Estimates for ideal, clean interfaces

Within ML-predicted r2SCAN+rVV10, Pm-3m LaZn(111) on Im-3m Nb(110) is found to have an interfacial work of separation of 2.65 J/m^2.

Fd-3m YPt2(110) on F-43m SiC(110) was studied in ML-predicted r2SCAN+rVV10 (remark: this method failed a lab check: work of separation), where its interfacial work of separation equals 3.42 J/m^2.

WC-type MoP(0001)/hexagonal Zn(0001) was studied in ML-predicted r2SCAN+rVV10, where its interfacial work of separation equals 3.57 J/m^2.

orthorhombic HfSi2(021)/tetragonal W2B(101) was studied in ML-predicted r2SCAN+rVV10, where its interfacial work of separation equals 4.12 J/m^2.

P63/mmc Mg(0001) on I-42d ZnGeAs2(100) was studied in ML-predicted r2SCAN+rVV10 (remark: this method failed a lab check: work of separation), where its interfacial work of separation equals 1.08 J/m^2.

MoSi2-type OsAl2(101)/tetragonal FeGa3(101) was studied in ML-predicted r2SCAN+rVV10, where its interfacial work of separation equals 3.64 J/m^2.

the CuPd(110)/Nb2C(01−12) interface was studied in ML-predicted r2SCAN+rVV10 (remark: this method has passed no lab check, and failed one on pairs that react), where its interfacial work of separation equals 3.82 J/m^2.

Within ML-predicted r2SCAN+rVV10, tetragonal PbClF(001)/cubic ZnFe2O4(100) is found to have an interfacial work of separation of 1.06 J/m^2.

cubic YZn(111)/trigonal HfSe2(0001) was studied in ML-predicted r2SCAN+rVV10 (remark: this method failed a lab check: work of separation), where its interfacial work of separation equals 1.53 J/m^2.

Within ML-predicted r2SCAN+rVV10, the Ir(111)/Al-terminated Ti2AlN(0001) interface (remark: this method has passed no lab check, and failed one on pairs that react) is found to have an interfacial work of separation of 4.81 J/m^2.

Within ML-predicted r2SCAN+rVV10, cubic Si(110)/zinc-blende ZnTe(110) is found to have an interfacial work of separation of 1.19 J/m^2.

trigonal Ta2C(0001)/orthorhombic NbB(111) was studied in ML-predicted r2SCAN+rVV10, where its interfacial work of separation equals 5.3 J/m^2.

monoclinic Nb2O5(100)/tetragonal BaCu2O2(100) was studied in ML-predicted r2SCAN+rVV10, where its interfacial work of separation equals 1.58 J/m^2.

Within ML-predicted r2SCAN+rVV10, the CuZn(110)/YSi(111) interface (remark: this method has passed no lab check, and failed one on pairs that react) is found to have an interfacial work of separation of 2.11 J/m^2.

cubic InSb(110)/cubic GaP(110) was studied in ML-predicted r2SCAN+rVV10, where its interfacial work of separation equals 0.87 J/m^2.

Within ML-predicted r2SCAN+rVV10, tetragonal AgInSe2(101)/foordite SnNb2O6(100) is found to have an interfacial work of separation of 0.42 J/m^2.

Within ML-predicted r2SCAN+rVV10, trigonal ZrTe2(0001)/trigonal SrMg2Sb2(0001) (remark: this method failed a lab check: work of separation) is found to have an interfacial work of separation of 0.44 J/m^2.

Within ML-predicted r2SCAN+rVV10, the Cu3Au(111)/TiAl-terminated Ti3AlC(111) interface (remark: this method has passed no lab check, and failed one on pairs that react) is found to have an interfacial work of separation of 3.59 J/m^2.

rhombohedral Ba2BiSbO6(10-14)/zinc-blende ZnTe(110) was studied in ML-predicted r2SCAN+rVV10, where its interfacial work of separation equals 0.61 J/m^2.

Fm-3m Ag(100) on Fm-3m Cu(110) was studied in ML-predicted r2SCAN+rVV10, where its interfacial work of separation equals 2.5 J/m^2.

hexagonal Si3N4(10-10)/trigonal SrMg2Bi2(10-11) was studied in ML-predicted r2SCAN+rVV10, where its interfacial work of separation equals 1.74 J/m^2.

Within ML-predicted r2SCAN+rVV10, orthorhombic KNbO3(100)/cubic AlP(100) is found to have an interfacial work of separation of 1.13 J/m^2.

tetragonal TiSb2(112)/rhombohedral PdCoO2(01-12) was studied in ML-predicted r2SCAN+rVV10, where its interfacial work of separation equals 1.92 J/m^2.

Within ML-predicted r2SCAN+rVV10, tetragonal FePt(001)/monoclinic XeF4(10-2) (remark: this method failed a lab check: work of separation) is found to have an interfacial work of separation of 5.09 J/m^2.

cubic LaSn3(111)/tetragonal LaOF(101) was studied in ML-predicted r2SCAN+rVV10 (remark: this method failed a lab check: work of separation), where its interfacial work of separation equals 0.77 J/m^2.

hcp Tl(10-10)/tetragonal Bi2O2Se(112) was studied in ML-predicted r2SCAN+rVV10 (remark: this method failed a lab check: work of separation), where its interfacial work of separation equals 0.81 J/m^2.

cubic Fe(111)/cubic LaSn3(110) was studied in ML-predicted r2SCAN+rVV10, where its interfacial work of separation equals 2.67 J/m^2.

Within ML-predicted r2SCAN+rVV10, Pm-3m ScAl3(110) on P-3m1 La2O3(01-11) (remark: this method failed a lab check: work of separation) is found to have an interfacial work of separation of 1.18 J/m^2.

Within ML-predicted r2SCAN+rVV10, hexagonal TlInS2(0001)/cubic Li2Te(111) is found to have an interfacial work of separation of 0.22 J/m^2.

Within ML-predicted r2SCAN+rVV10, Pm-3m NbIr3(100) on Pm-3m CsBr(110) (remark: this method failed a lab check: work of separation) is found to have an interfacial work of separation of 0.71 J/m^2.

L12 VIr3(100)/cubic CaSe(100) was studied in ML-predicted r2SCAN+rVV10 (remark: this method failed a lab check: work of separation), where its interfacial work of separation equals 1.53 J/m^2.

tetragonal Ga2Te5(100)/trigonal CaI2(0001) was studied in ML-predicted r2SCAN+rVV10, where its interfacial work of separation equals 0.17 J/m^2.